Task: estimate the ML-HSE06 + spin-orbit coupling result for the Al0.6875Ga0.3125As0.3125Sb0.6875/GaSb heterojunction on a (001) InAs0.5Sb0.5 substrate (remark: this method failed a lab check).
Answer: valence-band edge of the first layer above that of the second layer -0.33 eV

Q: What does ML-HSE06 + spin-orbit coupling give for the AlPSb (Sb content 93.75%)/Zn0.6875Mg0.3125S0.3125Se0.6875 heterojunction on a (110) AlAs0.25Sb0.75 substrate (remark: this method failed a lab check)?
A: The valence-band edge of the first layer above that of the second layer is 1.44 eV.

Task: estimate the ML-HSE06 + spin-orbit coupling result for the MgS/GaAsSb (Sb content 6.25%) heterojunction on a (001) In0.625Al0.375P substrate (remark: this method failed a lab check).
Answer: valence-band edge of the first layer above that of the second layer -2.40 eV

Task: estimate the ML-HSE06 + spin-orbit coupling result for AlP0.8125Sb0.1875/In0.375Ga0.625P on GaP(001) (remark: this method failed a lab check).
Answer: valence-band edge of the first layer above that of the second layer 0.06 eV

Q: What does ML-HSE06 + spin-orbit coupling give for the AlGaP (Al content 68.75%)/InAlAs (In content 6.25%) heterojunction on a (001) GaP substrate (remark: this method failed a lab check)?
A: The valence-band edge of the first layer above that of the second layer is -0.60 eV.

Task: estimate the ML-HSE06 + spin-orbit coupling result for Si0.78125Ge0.21875/Si0.34375Ge0.65625 on Si0.5625Ge0.4375(110) (remark: this method failed a lab check).
Answer: valence-band edge of the first layer above that of the second layer -0.37 eV

Task: estimate the ML-HSE06 + spin-orbit coupling result for the ZnTe/Al0.25Ga0.75As0.5P0.5 heterojunction on a (001) GaAs substrate (remark: this method failed a lab check).
Answer: valence-band edge of the first layer above that of the second layer 0.61 eV

Q: What does ML-HSE06 + spin-orbit coupling give for the Al0.6875Ga0.3125As0.375Sb0.625/AlInSb (Al content 6.25%) heterojunction on a (001) GaP substrate (remark: this method failed a lab check)?
A: The valence-band edge of the first layer above that of the second layer is -0.83 eV.

Task: estimate the ML-HSE06 + spin-orbit coupling result for Si0.4375Ge0.5625/AlAs0.875P0.125 on Ge(110) (remark: this method failed a lab check).
Answer: valence-band edge of the first layer above that of the second layer 0.96 eV

Task: estimate the ML-HSE06 + spin-orbit coupling result for the AlGaAs (Al content 6.25%)/Al0.25Ga0.75As0.4375P0.5625 heterojunction on a (001) GaAs substrate (remark: this method failed a lab check).
Answer: valence-band edge of the first layer above that of the second layer 0.28 eV

Q: What does ML-HSE06 + spin-orbit coupling give for the In0.3125Al0.5625Ga0.125N/AlGaN (Al content 87.5%) heterojunction on a (10−10) ZnO substrate (remark: this method failed a lab check)?
A: The valence-band edge of the first layer above that of the second layer is 0.36 eV.

Q: What does ML-HSE06 + spin-orbit coupling give for the InGaP (In content 87.5%)/Al0.375Ga0.625As0.875Sb0.125 heterojunction on a (001) GaSb substrate (remark: this method failed a lab check)?
A: The valence-band edge of the first layer above that of the second layer is -0.41 eV.

Task: estimate the ML-HSE06 + spin-orbit coupling result for the InAlAs (In content 43.75%)/AlGaSb (Al content 93.75%) heterojunction on a (001) InP substrate (remark: this method failed a lab check).
Answer: valence-band edge of the first layer above that of the second layer -0.80 eV

Task: estimate the ML-HSE06 + spin-orbit coupling result for Zn0.1875Cd0.4375Mg0.375S/Hg0.5625Zn0.4375S on ZnSe(001) (remark: this method failed a lab check).
Answer: valence-band edge of the first layer above that of the second layer -0.67 eV

Task: estimate the ML-HSE06 + spin-orbit coupling result for the InAsP (P content 43.75%)/In0.5625Al0.4375As0.625P0.375 heterojunction on a (001) In0.25Ga0.75As substrate (remark: this method failed a lab check).
Answer: valence-band edge of the first layer above that of the second layer 0.34 eV

Task: estimate the ML-HSE06 + spin-orbit coupling result for the In0.875Ga0.125As0.625P0.375/Hg0.5625Zn0.25Mg0.1875S heterojunction on a (110) InP substrate (remark: this method failed a lab check).
Answer: valence-band edge of the first layer above that of the second layer 0.89 eV